ML-r2SCAN+rVV10 gives the Ti-terminated Ti2SC(0001)/Pt(111) interface (remark: this method failed a lab check) a work of separation of 5.92 J/m².

ML-r2SCAN+rVV10 gives the BaO(110)/Na(110) interface (remark: this method failed a lab check) a work of separation of 0.71 J/m².

ML-r2SCAN+rVV10 predicts that the Si-terminated RuSi(111)/Ir(001) interface (remark: this method failed a lab check) has a work of separation of 4.55 J/m².

ML-r2SCAN+rVV10 gives the Ta-terminated tungsten carbide-type TaN(10−11)/RuAl(110) interface (remark: this method failed a lab check) a work of separation of 4.44 J/m².

ML-r2SCAN+rVV10 predicts that the InTaO4(−111)/Pb(111) interface (remark: this method failed a lab check) has a work of separation of 0.55 J/m².

ML-r2SCAN+rVV10 gives the MgO(110)/Al3Sc(111) interface (remark: this method failed a lab check) a work of separation of 1.85 J/m².

ML-r2SCAN+rVV10 gives the tetragonal zirconia-type HfO2(101)/Pd(001) interface (remark: this method failed a lab check) a work of separation of 1.35 J/m².

ML-r2SCAN+rVV10 predicts that the Ta2B(101)/Ga(010) interface (remark: this method failed a lab check) has a work of separation of 3.45 J/m².